The ML-estimated band gap of Li₂.₉₂Na₀.₀₈CaMnN₃ is usually quoted as 1.2 eV. The ML-estimated band gap of InScBa₂Se₅ is usually quoted as 2.7 eV. The ML-estimated band gap of K₂Ag₂Sn₀.₆Ge₀.₄Se₄ is usually quoted as 2.0 eV. The ML-estimated band gap of I-42m SrAg2GeSe4 is usually quoted as 1.2 eV. The ML-estimated band gap of Na2Ca2O3 is usually quoted as 5.7 eV. The ML-estimated band gap of R3̄m Si₄.₀₀₈Sn₀.₇₅P₂.₁₇ is usually quoted as 0.8 eV. The ML-estimated band gap of Hf₃Cd₄Se₁₄ is usually quoted as 1.5 eV. The ML-estimated band gap of Ga₄CdAs₄Se is usually quoted as 1.3 eV.